Cs2KMn2NiF9 (P-42m) | ML-r2SCAN+U (remark: without LO-TO splitting) | highest optical phonon frequency at Γ: 478 cm^-1
ScPd2Al (#225) | ML-r2SCAN (remark: without LO-TO splitting) | highest optical phonon frequency at Γ: 275 cm^-1
AgLaP2Se6 (#5) | ML-r2SCAN+rVV10 (remark: without LO-TO splitting) | highest optical phonon frequency at Γ: 461 cm^-1
Y2ZrMn3Al4Si4 (#127) | ML-r2SCAN (remark: without LO-TO splitting) | highest optical phonon frequency at Γ: 442 cm^-1
Ag3NbTe2S2 (#35) | ML-r2SCAN+rVV10 (remark: without LO-TO splitting) | highest optical phonon frequency at Γ: 385 cm^-1
Mg3Be4TeSe2S4 (#8) | ML-HSEsol (remark: without LO-TO splitting) | highest optical phonon frequency at Γ: 560 cm^-1
Ba3CaIrO6 (#7) | ML-PBEsol+U (remark: without LO-TO splitting) | highest optical phonon frequency at Γ: 598 cm^-1
La2Ti4O9 (#9) | ML-r2SCAN+U (remark: without LO-TO splitting) | highest optical phonon frequency at Γ: 708 cm^-1
SrK2GeSe4 (#23) | ML-r2SCAN+rVV10 (remark: without LO-TO splitting) | highest optical phonon frequency at Γ: 273 cm^-1
Gd3Mg3Cu7Sn10S31 (R-3m) | ML-r2SCAN (remark: without LO-TO splitting) | highest optical phonon frequency at Γ: 377 cm^-1
ScPdSi (P-6m2) | ML-r2SCAN (remark: without LO-TO splitting) | highest optical phonon frequency at Γ: 352 cm^-1
Sr2Tl6Zn3B6Sb2O20 (#11) | ML-r2SCAN (remark: without LO-TO splitting) | highest optical phonon frequency at Γ: 1403 cm^-1